Values estimated by a neural network for materials that may not exist (not first-principles results).

| Crystal | Symmetry | Functional | Reflectivity below the band gap |
|---|---|---|---|
| Hf3SnO8 | P-43m | ML-DFT-HSE06 | 0.126 |
| tetragonal NaBa₂BiO (sodium barium bismuth oxide) | No. 123 | ML-DFT-HSE06 | 0.240 |
| monoclinic LaMnSbO₆ | No. 15 | ML-DFT-HSE06 | 0.121 |
| Sr3Cr2MoO9 | P63/mmc | ML-r2SCAN+U and HSE06 | 0.156 |
| monoclinic NbVO₄ (niobium vanadium oxide) | No. 12 | ML-r2SCAN+U and HSE06 | 0.133 |
| cubic Ba₆SnO₈ (barium tin oxide) | No. 225 | ML-DFT-HSE06 | 0.091 |
| orthorhombic SrScN₂ (strontium scandium nitride) | No. 64 | ML-DFT-r2SCAN | 0.202 |
| rhombohedral CrYF₆ (chromium yttrium fluoride) | No. 148 | ML-r2SCAN+U and HSE06 | 0.0349 |